Machine-learning estimates for materials that may not exist.

Q: What does ML-DD-RSH-CAM give for an Au(Ge) center in spinel Mg₂GeO₄ (remark: further charges may be stable)?
A: The (0/-1) defect level above the top of the valence band is 4.0 eV.

Task: estimate the ML-DFT-HSE06 result for Fe on Sb's site in BaSbO2Cl (space group Cmcm) (remark: further charges may be stable).
Answer: (0/-1) defect level above the top of the valence band 1.5 eV

Q: What does ML-r²SCAN with HSE06 band edges give for an Al(Si) center in triclinic La₂Si₂O₇ (space group No. 2) (remark: further charges may be stable)?
A: The (0/-1) defect level above the top of the valence band is 1.3 eV.

Q: What does ML-r²SCAN with HSE06 band edges give for a Na(Cd) center in orthorhombic NaCdZn₂F₇ (space group No. 74) (remark: further charges may be stable)?
A: The (0/-1) defect level above the top of the valence band is 1.6 eV.

Task: estimate the ML-DFT-HSE06 result for a Mg(Ga) center in trigonal BaGa₂GeS₆ (space group No. 143) (remark: further charges may be stable).
Answer: (0/-1) defect level above the top of the valence band 0.8 eV

Task: estimate the ML-DFT-HSE06 result for a Pb(Bi) center in rhombohedral Bi₂Se₂S (space group No. 160) (remark: further charges may be stable).
Answer: (0/-1) defect level above the top of the valence band 0.0 eV

Q: What does ML-DD-RSH-CAM give for a Li(Ca) center in rhombohedral CaY₂ZrO₆ (space group No. 146) (remark: further charges may be stable)?
A: The (0/-1) defect level above the top of the valence band is 2.1 eV.

Q: What does ML-r²SCAN+rVV10 with HSE06 band edges give for a Sᵢ center in orthorhombic PbHo₂S₄ (space group No. 62) (remark: further charges may be stable; 4f levels left out)?
A: The (0/-1) defect level above the top of the valence band is 1.7 eV.